Q: What does ML-r2SCAN+rVV10 give for BeGe₄Te₂ (P-3m1)?
A: The cohesive energy is 3.7 eV/atom.

Task: estimate the ML-r2SCAN result for Sr₂PtO₃ (Fddd).
Answer: cohesive energy 5.2 eV/atom

Q: What does ML-r2SCAN give for Be₈BBr₃F₁₆ (Pmm2)?
A: The cohesive energy is 5.0 eV/atom.

Q: What does ML-r2SCAN give for PbO(SeO₄) (C2/c)?
A: The cohesive energy is 3.5 eV/atom.

Task: estimate the ML-r2SCAN result for Pd₂ZnIn (I4/mmm).
Answer: cohesive energy 3.6 eV/atom

Task: estimate the ML-r2SCAN+rVV10 result for Rb₃Sn₂I₄Br₃ (Cmme).
Answer: cohesive energy 2.9 eV/atom

Task: estimate the ML-r2SCAN+rVV10 result for Rb₄Gd₂GaSe₂Br₇ (P2₁/c).
Answer: cohesive energy 3.8 eV/atom

Q: What does ML-r2SCAN give for CsPt₂P₂ (C2/m)?
A: The cohesive energy is 4.5 eV/atom.

Task: estimate the ML-r2SCAN result for B₆AsC₄ (P-3).
Answer: cohesive energy 6.4 eV/atom

Task: estimate the ML-r2SCAN result for Pd₄AlSb (Pnma).
Answer: cohesive energy 4.4 eV/atom

Task: estimate the ML-r2SCAN result for Al12Si8Bi3Ir9Rh10 (Pmmm).
Answer: cohesive energy 5.8 eV/atom

Q: What does ML-r2SCAN+rVV10 give for RbPbSb (C2/m)?
A: The cohesive energy is 2.6 eV/atom.

Q: What does ML-r2SCAN give for Sr2Rh3BeH4 (P-4m2)?
A: The cohesive energy is 3.7 eV/atom.

Task: estimate the ML-r2SCAN result for NbNiIr₂ (P4/mmm).
Answer: cohesive energy 6.9 eV/atom

Task: estimate the ML-r2SCAN result for V16Si2Mo3Au2 (P-3m1).
Answer: cohesive energy 4.9 eV/atom

Task: estimate the ML-r2SCAN result for Sr₃Ni₂In (Cmmm).
Answer: cohesive energy 2.9 eV/atom